Rough figures, taken from calculations and perturbed at random

alpha-alumina, substitutional calcium on the aluminum site complexed with substitutional carbon on the aluminum site; approximate hybrid DFT (HSE06); charge-state transition level (+/0) referenced to the VBM 1.04 eV
wurtzite AlN (space group P63mc), Ca on Al's site next to Y on Al's site; approximate hybrid DFT (HSE06); charge-state transition level (+/0) referenced to the VBM 0.42 eV
monoclinic hafnium oxide (space group P21/c), substitutional scandium on the hafnium site complexed with substitutional nitrogen on the oxygen site; approximate hybrid DFT (HSE06) (remark: N_O–Sc_Hf(+3) has rearranged away from the named sites); charge-state transition level (3+/2+) referenced to the VBM 1.39 eV